ML estimates for possibly hypothetical materials (not first-principles results).

Calculations on Nb10Rh4Sc2Ta8Tc2Zn3 (space group C2/m) with ML-DFT-r2SCAN yield a plasma frequency of 3.1 eV.

With ML-DFT-r2SCAN, we obtain for HfMnNiSn5 (space group I4mm) a plasma frequency of 3.2 eV.

With ML-DFT-r2SCAN, we obtain for Ti3V4B8Mo (space group Cm) a plasma frequency of 3.3 eV.

Calculations on BaIrRhZn (space group R3m) with ML-DFT-r2SCAN yield a plasma frequency of 3.2 eV.

With ML-DFT-r2SCAN, we obtain for Co3HfLa15Ru6 (space group Imm2) a plasma frequency of 1.7 eV.

Calculations on RbSc15Te16 (space group P-3m1) with ML-r2SCAN+rVV10 yield a plasma frequency of 2.6 eV.

With ML-DFT-r2SCAN, we obtain for Ni3ScTb2 (space group Pnma) a plasma frequency of 2.7 eV.

With ML-DFT-r2SCAN, we obtain for AlPt9Ti2 (space group P4/mmm) a plasma frequency of 2.7 eV.

With ML-DFT-r2SCAN, we obtain for Fe3Ga5Mn2Ti7 (space group P21/c) a plasma frequency of 2.0 eV.

With ML-DFT-r2SCAN, we obtain for Ir3Si7Y (space group R-3c) a plasma frequency of 1.5 eV.

Calculations on Bi2CaIn2PdPt2 (space group Pmc21) with ML-DFT-r2SCAN yield a plasma frequency of 3.7 eV.

With ML-DFT-r2SCAN, we obtain for LaPt9Sr2 (space group R-3m) a plasma frequency of 3.2 eV.

Calculations on VPd6Al (space group P4/mmm) with ML-DFT-r2SCAN yield a plasma frequency of 3.2 eV.

Calculations on B2Ru5Sc2Si (space group P4/mbm) with ML-DFT-r2SCAN yield a plasma frequency of 3.7 eV.

With ML-DFT-r2SCAN, we obtain for Ru5B2 (space group P63/mmc) a plasma frequency of 3.7 eV.

With ML-DFT-r2SCAN, we obtain for Hf3SeSi4 (space group C2/m) a plasma frequency of 3.5 eV.

Calculations on Cu4FeSn (space group F-43m) with ML-DFT-r2SCAN yield a plasma frequency of 3.3 eV.

Calculations on HfPb3Pd12 (space group P4/mmm) with ML-DFT-r2SCAN yield a plasma frequency of 2.2 eV.

Calculations on PdRhSeO6 (space group P-31c) with ML-DFT-r2SCAN yield a plasma frequency of 1.3 eV.

With ML-DFT-r2SCAN, we obtain for Pd4Rh3Ir4 (space group Immm) a plasma frequency of 6.0 eV.

With ML-DFT-r2SCAN, we obtain for Ge4La3Pt2 (space group C2/m) a plasma frequency of 2.8 eV.

Calculations on AlCrHfTa (space group C2221) with ML-DFT-r2SCAN yield a plasma frequency of 2.0 eV.

Calculations on HfNiPtMg (space group P-62m) with ML-DFT-r2SCAN yield a plasma frequency of 4.2 eV.

Calculations on Al4CoMoPt7Rh (space group I4/mmm) with ML-DFT-r2SCAN yield a plasma frequency of 3.4 eV.